Estimated by a model fitted to DFT

Calculations on an antiperovskite Ti3InN(100)/cubic GeTe(111) junction with ML-predicted r²SCAN+rVV10 (remark: this method failed a lab check: work of separation) yield an interfacial work of separation of 2.13 J/m^2.